Neural-network predictions (not first-principles results)

Q: What does ML-r2SCAN give for Mn$_6$Al$_3$B$_2$Pt$_{13}$ [Amm2]?
A: The bulk elastic modulus is 195 GPa.

Q: What does ML-r2SCAN+rVV10 give for RbKCdF$_4$ [I4/m]?
A: The valence-band hole effective mass is 2.26 m_0.

Task: estimate the ML-r2SCAN+rVV10 result for Gd$_2$F$_2$ICl$_3$ [P3m1].
Answer: valence-band hole effective mass 1.90 m_0

Q: What does an ML model of a learned potential give for amorphous Ti38Si36Ta26 oxide?
A: The mass density ρ$_m$ is 4.12 g/cm³.

Q: What does ML-r2SCAN give for a neutral N-site vacancy in TbCaN [P4$_2$/mmc] (N-rich conditions)?
A: The energy of formation is 3.92 eV.

Q: What does ML-HSE06 give for C20H22Br2I2N8O4S2 [P-1]?
A: The predicted bandgap is 3.06 eV.

Q: What does ML-r2SCAN with HSE06 band edges give for an O interstitial in Ca$_3$YRhO$_6$ [R$\bar{3}$c] (remark: further charges may be stable)?
A: The E(+/0) - E$_{VBM}$ is 0.49 eV.

Task: estimate the ML-r2SCAN result for Cu$_3$P$_4$S$_3$Br$_3$(0 0 1) surface [Pnma].
Answer: IP 5.77 eV

Q: What does ML-r2SCAN give for Pr2CdSn4 [Pnma] (remark: 4f levels left out)?
A: The predicted bandgap is 0.00 eV.

Task: estimate the ML-r2SCAN result for Zn2SnRhF10 [P-1].
Answer: m$_e$* 1.99 m_0

Q: What does ML-r2SCAN give for a neutral B-site vacancy in SrGa$_2$O(BO$_3$)$_2$ [R$\bar{3}$c] (B-rich conditions)?
A: The energy of formation is 9.68 eV.

Q: What does ML-r2SCAN give for Al and Zn on each other's sites in ZnAlSbSe [R3m] (charge: 0)?
A: The swap energy ΔE$_{swap}$ for two nearby atoms is 0.54 eV.

Task: estimate the ML-r2SCAN+rVV10 result for CaMg$_2$Bi$_2$(0001) [P$\bar{3}$m1] grown on LaVO$_4$(001) [P2$_1$/c] (remark: this method failed a lab check).
Answer: work of separation 0.80 J/m²

Q: What does ML-r2SCAN give for the a-Al$_2$O$_3$/Cu$_3$Mo interface (remark: a learned potential made the glass)?
A: The unrelaxed work of separation is 1.15 J/m².

Task: estimate the ML-HSE06 result for Cs2CoCl4 [Pnma].
Answer: optical permittivity ε$_{opt}$ 2.65

Task: estimate the ML-r2SCAN result for amorphous Zr48C46Si6 oxynitride with 62% N (remark: a learned potential made the glass).
Answer: dielectric constant κ (static) 20.4

Task: estimate the ML-r2SCAN+rVV10 with HSE06 band edges result for Cd on Ga's site in AgCd2GaS4 [I-42m] (remark: further charges may be stable).
Answer: E(0/-) - E$_{VBM}$ 0.40 eV

Task: estimate the ML-r2SCAN+rVV10 result for SrCuInS$_3$(0 0 1) surface [P2$_1$/m].
Answer: surface energy γ 0.64 J/m²

Task: estimate the ML-r2SCAN+rVV10 result for Te$_{11}$Pt$_4$Au$_3$ [R$\bar{3}$m].
Answer: G 22.2 GPa

Q: What does ML-r2SCAN+rVV10 give for the CrCuP$_2$S$_6$ bilayer (remark: this method failed a lab check)?
A: The work of separation is 0.268 J/m².

Task: estimate the ML-r2SCAN result for Pt$_2$PdIn [P2$_1$/m].
Answer: G 50 GPa

Q: What does ML-r2SCAN give for orthorhombic perovskite NaPaO$_3$?
A: The Tr(κ$_L$)/3 of the isotopically pure material at room temperature (BTE, r2SCAN functional) is 2.86 W/(m·K).

Task: estimate the ML-r2SCAN result for SrPdWO6 [P312] (at 300 K).
Answer: isotopically pure lattice thermal conductivity 4.7 W/(m·K)

Task: estimate the ML-r2SCAN+rVV10 with HSE06 band edges result for a BaNiO3(10-10) [P63/mmc]/BaTiO3(100) [Amm2] stack.
Answer: valence band offset (BaNiO$_3$ relative to BaTiO$_3$) -0.23 eV

Q: What does ML-RPBE give for Y$_5$Sc(1 1 1) surface [Amm2]?
A: The C adsorption energy (RPBE) is 0.82 eV.

Q: What does ML-HSE06 give for Na$_2$SrTe$_2$ [P$\bar{3}$m1]?
A: The predicted bandgap is 3.05 eV.

Task: estimate the ML-r2SCAN result for La$_4$In$_2$C [I4/mmm].
Answer: bulk elastic modulus 48.3 GPa

Task: estimate the ML-r2SCAN+rVV10 with HSE06 band edges result for Fm-3m Al(111) on I4/mmm Sr4As2O(001) (remark: this method failed a lab check).
Answer: n-type Schottky barrier 0.47 eV

Task: estimate the ML-HSE06+SOC result for an In$_{0.125}$Al$_{0.875}$As$_{0.5}$P$_{0.5}$/In$_{0.3125}$Al$_{0.5625}$Ga$_{0.125}$As heterostructure (substrate: GaAs(110)) (remark: this method failed a lab check).
Answer: conduction band offset (In$_{0.3125}$Al$_{0.5625}$Ga$_{0.125}$As relative to In$_{0.125}$Al$_{0.875}$As$_{0.5}$P$_{0.5}$) 0.12 eV

Task: estimate the ML-TASK result for HgBeS$_2$ [P$\bar{4}$m2].
Answer: predicted bandgap 2.08 eV

Task: estimate the ML-r2SCAN result for Ni$_3$TeSe [P$\bar{6}$2m].
Answer: room-temperature resistivity 33.0 μΩ cm

Task: estimate the ML-r2SCAN result for Co3Ru2Rh4W3 [I4/mmm].
Answer: E$_{form}$ -0.05 eV atom⁻¹